Surrogate-model predictions

| crystal | theory | remark | work of separation W_sep [J m⁻²] |
|---|---|---|---|
| IrSi (011) on Ho (10-10) | ML-r2SCAN+rVV10 | - | 4 |
| P-6m2 GaSe(0001) on C2221 Y3TaO7(110) | ML-r2SCAN+rVV10 | - | 0.4 |
| TiIr3 (110) on CuAlS2 (101) | ML-r2SCAN+rVV10 | this method failed a lab check: work of separation | 2.2 |
| Ag (100) on RbErS2 (10-14) | ML-r2SCAN+rVV10 | this method failed a lab check: work of separation | 0.8 |
| V3B4 (001) on B13C2 (01-15) | ML-r2SCAN+rVV10 | - | 4.6 |
| TiH2 (101) on LiZn (100) | ML-r2SCAN+rVV10 | - | 1.4 |
| FeAl3Si2 (110) on NbSe2 (0001) | ML-r2SCAN+rVV10 | - | 1.1 |
| NbP (101) on CuInO2 (11-20) | ML-r2SCAN+rVV10 | this method failed a lab check: work of separation | 2.1 |
| As2S3 (010) on K2PdCl4 (201) | ML-r2SCAN+rVV10 | - | 0.2 |
| tungsten carbide-structured TaN (10−10) covered by Pd (001) | ML-r2SCAN+rVV10 | this method has passed no lab check, and failed one on pairs that react | 2.4 |
| HfSi2 (111) covered by Cu3Au (111) | ML-r2SCAN+rVV10 | this method has passed no lab check, and failed one on pairs that react | 2.7 |
| IrSi (010) on CuInS2 (101) | ML-r2SCAN+rVV10 | this method failed a lab check: work of separation | 1.8 |
| Mg (0001) on YNi2 (111) | ML-r2SCAN+rVV10 | - | 2.2 |
| MoB (112) covered by Na (110) | ML-r2SCAN+rVV10 | this method has passed no lab check, and failed one on pairs that react | 1.5 |
| Cmcm HfGe2(021) on Aem2 Ta3S2(010) | ML-r2SCAN+rVV10 | - | 0.5 |
| Fm-3m LaSb(100) on Pnma GeSe(100) | ML-r2SCAN+rVV10 | this method failed a lab check: work of separation | 0.7 |
| BeSe (100) on cubic C (110) | ML-r2SCAN+rVV10 | - | 1 |
| Th (111) on Ta4N5 (100) | ML-r2SCAN+rVV10 | - | 3.3 |
| GaP (111)A on Si (111) | ML-r2SCAN+rVV10 | - | 2 |
| ThGe (100) on Bi3Se4 (0001) | ML-r2SCAN+rVV10 | - | 1.1 |
| MoSe2 (0001) on KMgF3 (100) | ML-r2SCAN+rVV10 | - | 0.4 |
| YF3 (111) covered by Hf (0001) | ML-r2SCAN+rVV10 | this method failed a lab check: a work of adhesion's change between two substrates | 1.3 |
| Ti2O (01-11) on LaCu2 (10-11) | ML-r2SCAN+rVV10 | - | 2.4 |
| BaSO4 (100) covered by Ca (001) | ML-r2SCAN+rVV10 | this method failed a lab check: a work of adhesion's change between two substrates | 1 |
| P6/mmm ScB2(11-20) on C2/c BiVO4(010) | ML-r2SCAN+rVV10 | this method failed a lab check: work of separation | 2.8 |
| Fd-3m LuIr2(100) on P63/mmc Ru(10-10) | ML-r2SCAN+rVV10 | - | 4.4 |
| monoclinic MoO2 (10-1) on AlPO4 (10-10) | ML-r2SCAN+rVV10 | this method failed a lab check: work of separation | 1.3 |
| SrO (100) on NiTiO3 (0001) | ML-r2SCAN+rVV10 | - | 1.6 |
| Ti2O3 (0001) on TaN (10-10) [P-62m] | ML-r2SCAN+rVV10 | - | 3.5 |
| Cu (110) on Ag (110) | ML-r2SCAN+rVV10 | - | 2.4 |
| Ru (10-10) on TaGe2 (10-11) | ML-r2SCAN+rVV10 | - | 4.1 |
| Nb(110) on HfGeO4(112) (scheelite structure) | ML-r2SCAN+rVV10 | this method failed a lab check: a work of adhesion's change between two substrates | 3.1 |